# Machine-learning estimates for real and hypothetical materials

formula	space group	theory	α_h
orthorhombic Ca2SnO4	#70	ML-r²SCAN	4.7
hexagonal Sr2GeO4	#174	ML-r²SCAN	9.3
monoclinic PbGd8O13	#12	ML-r²SCAN	5.2
monoclinic Li3Sr3GaAs4	#4	ML-r2SCAN+rVV10 and r2SCAN	0.97